Rough figures, taken from calculations and perturbed at random

{"formula": "m-hafnium oxide", "case": "V(O)-W(Hf)", "xc": "approximate HSE", "transition level below conduction band (+2/+1) [eV]": 2.75}
{"formula": "zinc-blende indium phosphide", "case": "Cd(In)-Be(In)", "xc": "approximate HSE", "remark": "the host may rearrange around Be_In–Cd_In(0)", "transition level below conduction band (0/-2) [eV]": 1.21}
{"formula": "rutile tin dioxide", "sg": "P4_2/mnm, No. 136", "case": "point defect Si(Sn)", "xc": "approximate HSE", "transition level below conduction band (+1/0) [eV]": 1.86}
{"formula": "ordered Hf0.5Zr0.5O2", "sg": "Pc, No. 7", "case": "Ti(Hf)-La(Zr), ordered alloy phase", "xc": "approximate HSE", "transition level below conduction band (0/-1) [eV]": 4.77}
{"formula": "wurtzite AlN", "sg": "P63mc", "case": "Ga on Al's site next to Li on Al's site", "xc": "approximate HSE", "transition level below conduction band (0/-1) [eV]": 4.49}